trirutile Sb2MgO6(101) covered by hexagonal NbN(10-10) was studied in ML-r2SCAN+rVV10 with HSE06 band edges (remark: this method failed a lab check), where its Φ_Bn equals 0.4 eV.